Values estimated by a neural network for known or invented materials (not simulated directly):

With ML-r2SCAN+rVV10, we obtain for the (01-15) facet of Mg2RuCl6 (R-3, #148) a γ_surf of 0.40 J/m².

Calculations on Si3Ge(112) (P-4m2) [diamond structure (110)] grown on Si(100) (Fd-3m) with ML-r2SCAN+rVV10 with HSE06 band edges yield a VBO (film relative to the substrate) of 0.17 eV.

With ML-r2SCAN meta-GGA, we obtain for the (001) surface of Mg4Ir3Cu (I4/mmm) a work function of 3.94 eV.

With ML-r2SCAN+rVV10, we obtain for the (1 1 0) facet of Lu3Rh (Cmm2, #35) a γ_surf of 1.36 J/m².

With ML-r2SCAN meta-GGA, we obtain for the (Ag_Zn + Zn_Ag) defect complex in stannite-type Ag2ZnSnS4 (charge: 0) a formation energy of a close antisite pair of 0.26 eV.

With ML-r2SCAN+rVV10 with HSE06 band edges, we obtain for a W(100) contact to 1L-Bi2Se3 (remark: this method failed a lab check) an n-type barrier height of -0.48 eV.

Calculations on CaBiCr2O8 (F222, #22) with ML-r2SCAN+U yield a formation energy from the elements of -2.03 eV atom⁻¹.

Calculations on OsP2(010) (Pnnm)/BaHCl(001) (P4/nmm) with ML-r2SCAN+rVV10 (remark: this method failed a lab check) yield an ideal work of separation of 0.37 J/m².

With ML-r2SCAN meta-GGA, we obtain for Zr3Zn2Ni8Sn3Rh4 (P4/mmm, #123) a formation energy from the elements of -0.47 eV atom⁻¹.

With ML-r2SCAN+rVV10 with HSE06 band edges, we obtain for HfS2(0001) (P-3m1) grown on BAs(110) (F-43m) a VBO (film relative to the substrate) of -1.18 eV.

Calculations on WSi2(001) (I4/mmm)/CdS(110) (F-43m) with ML-r2SCAN+rVV10 (remark: this method failed a lab check) yield an ideal work of separation of 1.19 J/m².

Calculations on SrMnGeO5 (P6_3/mmc, #194) with ML-r2SCAN+U yield an estimated bandgap of 2.33 eV.

Calculations on Li2Hf3MnNi6S3O12 (P-1) with ML-r2SCAN+U yield a bulk modulus of 119 GPa.

Calculations on Sc5ZrIn4 (Pm-3m, #221) with ML-HSE06 hybrid DFT yield an estimated bandgap of 0.00 eV.

With ML-HSE06 hybrid DFT, we obtain for Re6TeSe6S3O2 (Cmmm) an estimated bandgap of 1.13 eV.

Calculations on Y5SbSi4 (Immm, #71) with ML-DFT (PBEsol) yield a bulk modulus of 80 GPa.

Calculations on the (0 0 1) facet of Ti4Ni3P2C2 (P1, #1) with ML-r2SCAN meta-GGA yield a γ_surf of 1.98 J/m².

With an ML model of the study of a defect (r2SCAN, against HSE06's band edges), we obtain for an Yb substitutional on In in InB15As8P8 (C2, #5) (remark: further charges may be stable) a defect formation energy E_f (EF at midgap, most favorable chemical potentials) of 2.04 eV.

With ML-r2SCAN+rVV10 with HSE06 band edges, we obtain for Mo(110) on Ta3N5(110) (pseudobrookite structure) an n-type barrier height of 0.33 eV.

With ML-HSE06+SOC, we obtain for the InAlAs (50% In)–In0.25Al0.625Ga0.125Sb heterointerface, strained to In0.25Al0.75As (001) (remark: this method failed a lab check) a CBO (second layer relative to the first layer) of 0.15 eV.

Calculations on As solute in Cu at 500 K with ML-r2SCAN meta-GGA yield a grain boundary segregation free energy of -0.62 eV.

Calculations on AlSi2P (I-42d, #122) with ML-r2SCAN meta-GGA yield a direction-averaged phonon thermal conductivity of the isotopically pure crystal at room temperature from the Boltzmann transport equation with r2SCAN of 80 W m-1 K-1.

With ML-r2SCAN meta-GGA, we obtain for a-InGaZnMgOx (In:Ga:Zn:Mg = 46:26:22:6) (remark: a learned potential made the glass) a static relative permittivity εr of 14.1.

With ML-r2SCAN meta-GGA, we obtain for the (1 1 -2) facet of Ta2HfW5Os (C2/m, #12) a work function of 4.73 eV.

With ML-HSE06 hybrid DFT, we obtain for Ga2GeSe (I-42d, #122) an ion-clamped dielectric constant of 11.3.

With ML-r2SCAN meta-GGA, we obtain for the (60-61) surface of La2PdAuGe2 (P-6m2) a work function of 3.47 eV.

With ML-r2SCAN+rVV10, we obtain for a Ti2CCl2 contact to 1L-MoSe2 an unrelaxed work of separation W_sep of 0.29 J/m².

With ML-r2SCAN meta-GGA, we obtain for NaGaTe2 (P2/m, #10) a formation energy from the elements of -0.69 eV atom⁻¹.

Calculations on Mn3Fe3CoPtN5 (P4/mmm) with ML-r2SCAN meta-GGA yield a shear modulus of 97 GPa.

With ML-r2SCAN+rVV10 with HSE06 band edges, we obtain for HfO2(111) (Fm-3m) grown on CaCd2P2(0001) (P-3m1) a VBO (film relative to the substrate) of -3.88 eV.

With ML-DFT (PBEsol), we obtain for Ba7Ge3N2 (Cmmm) an estimated bandgap of 0.00 eV.

With ML-r2SCAN meta-GGA, we obtain for the (1 0 1) facet of V2SbMo4W2O24 (P-4, #81) a γ_surf of 0.55 J/m².